# Values estimated by a neural network for known or invented materials

BaCuO3 in P63mc by ML-HSE06 -> high-frequency relative permittivity 5.42
O12RaSr3Ti2Zr2 in R3m by ML-r2SCAN -> r2SCAN-calculated ε_inf 4.98
Sc3TaO7 (scandium tantalum oxide) in Cmcm by ML-r2SCAN -> high-frequency relative permittivity 4.80
BiAsO4 in P-1 by ML-HSE06 -> high-frequency relative permittivity 4.23
MgZn2Te3 (magnesium zinc telluride) in Cc by ML-HSE06 -> high-frequency relative permittivity 6.46
SrLaCuO3 (strontium lanthanum copper oxide) in Pnma by ML-r2SCAN -> r2SCAN-calculated ε_inf 4.40
Ac2Br6Ge3La2N10 in Pbcm by ML-r2SCAN -> r2SCAN-calculated ε_inf 4.81
Al3B4EuO12 in C2 by ML-HSE06 -> high-frequency relative permittivity 3.20
Mo2O10Se3 in Cmc21 by ML-HSE06, on the structure from r²SCAN+rVV10 -> high-frequency dielectric constant (HSE06) 4.08
C16H12O10 in P-1 by ML-r2SCAN -> r2SCAN-calculated ε_inf 2.93
CrO6SSc in P-31c by ML-HSE06 -> high-frequency relative permittivity 4.07
AcLiOTe in R-3m by ML-r2SCAN -> r2SCAN-calculated ε_inf 5.28